an In5Se8(0001) slab (space group P6_3/mmc) was studied in ML-RPBE, where its energy of adsorption of OH (GGA-RPBE) equals 0.93 eV.

The (31-2) surface of MgSn(PO4)2 (space group C2/m) was studied in an ML model of the study of adsorption in HSE06+D4 (starting from r2SCAN's structures), where its HSE06-D4 adsorption energy of CO equals -0.69 eV.